Estimates for ideal, clean interfaces

Calculations on the cubic ThO2(111)/tetragonal PtS(100) interface with surrogate r2SCAN+rVV10 yield an interfacial work of separation of 1.15 J m⁻².

Calculations on Fd-3m ZrMo2(111) on Pnma Fe3C(110) with surrogate r2SCAN+rVV10 yield an interfacial work of separation of 4.79 J m⁻².

With surrogate r2SCAN+rVV10, we obtain for the TiSi2(010) (Cmcm)/cubic V3Sn(100) interface an interfacial work of separation of 4.24 J m⁻².

Calculations on the rhombohedral SmSI(0001)/cubic ZnS(110) interface with surrogate r2SCAN+rVV10 yield an interfacial work of separation of 0.19 J m⁻².

With surrogate r2SCAN+rVV10, we obtain for P-4m2 InGaAs2(100) [zincblende (110)] on Pnma GdScO3(001) an interfacial work of separation of 1.4 J m⁻².

With surrogate r2SCAN+rVV10, we obtain for the orthorhombic Pd2B(110)/orthorhombic Ti2Se(110) interface an interfacial work of separation of 3.09 J m⁻².

With surrogate r2SCAN+rVV10, we obtain for the tetragonal WB(001)/trigonal Ag2F(01-11) interface an interfacial work of separation of 2.22 J m⁻².

Calculations on the trigonal HfTe2(0001)/tetragonal MgSiAs2(110) interface with surrogate r2SCAN+rVV10 (remark: this method failed a lab check: work of separation) yield an interfacial work of separation of 0.22 J m⁻².

With surrogate r2SCAN+rVV10, we obtain for the cubic RuAl(100)/tetragonal InGaAs2(001) [zincblende (100)] interface (remark: this method failed a lab check: work of separation) an interfacial work of separation of 3.97 J m⁻².

Calculations on the orthorhombic Zr3AlN(010)/hexagonal La(0001) interface with surrogate r2SCAN+rVV10 yield an interfacial work of separation of 2.42 J m⁻².

Calculations on the orthorhombic KCuO2(110)/rhombohedral RbHoO2(0001) interface with surrogate r2SCAN+rVV10 yield an interfacial work of separation of 0.65 J m⁻².

With surrogate r2SCAN+rVV10, we obtain for the orthorhombic Rh2S3(010)/tetragonal InGaSb2(100) [zincblende (110)] interface an interfacial work of separation of 1.38 J m⁻².